Within ML-r²SCAN+rVV10, C₂₆H₄₀Se₂ (space group P-1, No. 2) is found to have an effective mass of electrons of 3.6 m0.
Within ML-r2SCAN, Sc₂Au₂Ga (space group P-3m1, No. 164) is found to have an estimated bandgap energy of 0.00 eV.
InCuSiPd (space group P6/mmm) was studied in ML-r²SCAN+rVV10, where its Drude plasma energy ħΩ_p equals 6.49 eV.
Within ML-r2SCAN, RbKCd₃O₄ (space group Cm, No. 8) is found to have a static dielectric constant κ of 12.3.
amorphous SiO2 on In2AsP was studied in ML-r²SCAN with hybrid band edges (remark: a learned potential made the glass; this method failed a lab check), where its electron injection barrier equals 4.77 eV.
AlCd₂O₄ (space group I-4, No. 82) was studied in ML-r²SCAN+U, where its effective mass of electrons equals 0.96 m0.
Within ML-r²SCAN+rVV10, PdTa₂(10-10) surface (space group P6/mmm, No. 191) is found to have a work function Φ of 4.53 eV.
Ni (111) in contact with rock salt-type TiC (110) was studied in ML-r²SCAN+rVV10 (remark: this method failed a lab check), where its W_sep equals 4.81 J/m2.
DyCu₂Si₂P₄Pt₆ (space group I4/mmm, No. 139) was studied in ML-r2SCAN (remark: 4f levels left out), where its estimated bandgap energy equals 0.00 eV.
Within ML-HSE06, La2S3 (space group Pnma) is found to have a high-frequency dielectric constant of 6.51.
Within ML-HSE06 on a learned potential's paths, Y diffusion via vacancies in Y₂Se₃ (space group Fddd, No. 70) (ion charge: 3, path: the easiest) is found to have a migration energy of 1.27 eV.
Within ML-r2SCAN, Sc₂Al₉CoGe₉(10-10) surface (space group R-3, No. 148) is found to have a work function Φ of 4.41 eV.
Within ML-r²SCAN+rVV10, La₃Y₂Zr₃AlSi₆ (space group R3m, No. 160) is found to have a formation energy from the elements of -0.79 eV/atom.
Within ML-r2SCAN, CaSeTeO6 (space group P312) (remark: without LO-TO splitting) is found to have a maximum zone-center phonon frequency (no LO-TO splitting) of 703 cm-1.
Cu₃₂TeSe₂₅S₆ (space group R3m, No. 160) was studied in ML-HSE06, where its estimated bandgap energy equals 0.00 eV.
melt-quenched amorphous HfLaSiON (23.4 at.% Hf, 12.1 at.% La, 4.8 at.% Si, 29.8 at.% O and 29.8 at.% N) was studied in ML-r²SCAN+rVV10 (remark: a learned potential made the glass), where its mass density (ρ) equals 8.00 g cm⁻³.